Output of a DFT surrogate for real and hypothetical materials

[ML-r²SCAN with HSE06 band edges] BaGeTeO6 (P-6c2), N on the O site (remark: further charges may be stable): transition level above valence band (+1/0) = 1.34 eV
[ML-DD-RSH-CAM] LaSbF6 (P2_12_12_1), Sb-site vacancy (remark: further charges may be stable): transition level above valence band (+1/0) = 2.65 eV
[ML-r²SCAN with HSE06 band edges] K2NaUSe4 (P2/m), Sr on K's site (remark: further charges may be stable): transition level above valence band (+1/0) = 1.51 eV
[ML-HSE] Hf2Pd2AlAs (I-42d), Al-site vacancy (remark: further charges may be stable): transition level above valence band (+1/0) = 0.46 eV
[ML-HSE] Hg3ZnSe4 (P-43m), Ho on the Zn site (remark: further charges may be stable; 4f levels left out): transition level above valence band (+1/0) = 0.43 eV
[ML-r²SCAN with HSE06 band edges] Hf3TiO8 (P-1), Li interstitial (remark: further charges may be stable): transition level above valence band (+1/0) = 3.74 eV
[ML-HSE] SrAl2O4 (P6_3), interstitial Al (remark: further charges may be stable): transition level above valence band (+1/0) = 5.48 eV
[ML-HSE] InGa3Cu2Se6 (Pna2_1), Ge on the Ga site (remark: further charges may be stable): transition level above valence band (+1/0) = 1.08 eV
[ML-r²SCAN with HSE06 band edges] Cd5OS4 (I-4m2), In on the Cd site (remark: further charges may be stable): transition level above valence band (+1/0) = 1.71 eV
[ML-HSE] Mg2SnSiAs4 (I-4), Sn-site vacancy (remark: further charges may be stable): transition level above valence band (+1/0) = 0.75 eV
[ML-HSE] Sr2Ge4Se13 (P2_1/c), F on the Se site (remark: further charges may be stable): transition level above valence band (+1/0) = 0.95 eV
[ML-HSE] MgGeN2 (I-42d), Sb on the Ge site (remark: further charges may be stable): transition level above valence band (+1/0) = 3.53 eV
[ML-r²SCAN+rVV10 with HSE06 band edges] Ba2Sc2ZnTe6 (P1), interstitial Te (remark: further charges may be stable): transition level above valence band (+1/0) = 0.17 eV
[ML-HSE] HfMo2O8 (P-31c), Nb on Hf's site (remark: further charges may be stable): transition level above valence band (+1/0) = 3.60 eV
[ML-r²SCAN+rVV10 with HSE06 band edges] Ba2SrAs4 (Fdd2), N on the As site (remark: further charges may be stable): transition level above valence band (+1/0) = 0.38 eV
[ML-HSE] Cd3ZnTe4 (P-43m), Sn on the Zn site (remark: further charges may be stable): transition level above valence band (+1/0) = 0.98 eV
[ML-r²SCAN with HSE06 band edges] YCuSe2 (C2/m), Mg on the Cu site (remark: further charges may be stable): transition level above valence band (+1/0) = 1.92 eV
[ML-DD-RSH-CAM] Bi2CdS4 (Pnma), O on the Bi site (remark: further charges may be stable): transition level above valence band (+1/0) = 0.79 eV
[ML-HSE] SrGa2O4 (P2_1/m), interstitial O (remark: further charges may be stable): transition level above valence band (+1/0) = 0.93 eV
[ML-r²SCAN with HSE06 band edges] Li2O2 (P63/mmc), interstitial H (remark: further charges may be stable): transition level above valence band (+1/0) = 0.52 eV
[ML-DD-RSH-CAM] GeS2 (Fdd2), Cl on the S site (remark: further charges may be stable): transition level above valence band (+1/0) = 2.52 eV
[ML-HSE] Sn3GeO8 (Immm), Cl on O's site (remark: further charges may be stable): transition level above valence band (+1/0) = 2.87 eV
[ML-r²SCAN with HSE06 band edges] YCrO3 (I-4), Co on the Y site (remark: further charges may be stable): transition level above valence band (+1/0) = 0.84 eV
[ML-HSE] Mg4CdS5 (I-4m2), N on the S site (remark: further charges may be stable): transition level above valence band (+1/0) = 0.68 eV
[ML-HSE] Y3ScO6 (Ia-3), Zr on the Y site (remark: further charges may be stable): transition level above valence band (+1/0) = 4.80 eV
[ML-r²SCAN with HSE06 band edges] rocksaline MgMoN2, Zn on the Mg site (remark: further charges may be stable): transition level above valence band (+1/0) = 0.01 eV
[ML-HSE] AlSiTe3 (P-31m), Cl on the Te site (remark: further charges may be stable): transition level above valence band (+1/0) = 1.37 eV
[ML-HSE] GeSiAs2 (P6_3mc), antisite Si on the As sublattice (remark: further charges may be stable): transition level above valence band (+1/0) = 0.01 eV
[ML-r²SCAN with HSE06 band edges] Sr2V2O7 (C2/m), Cl on the O site (remark: further charges may be stable): transition level above valence band (+1/0) = 3.27 eV
[ML-DD-RSH-CAM] CaSc2O4 (Cmcm), Mn on the Sc site (remark: further charges may be stable): transition level above valence band (+1/0) = 2.06 eV
[ML-HSE] Al2SnO5 (Cmcm), Si on Al's site (remark: further charges may be stable): transition level above valence band (+1/0) = 4.73 eV
[ML-DD-RSH-CAM] KNa3(O2)4 (C2/m), O-site vacancy (remark: further charges may be stable): transition level above valence band (+1/0) = 2.10 eV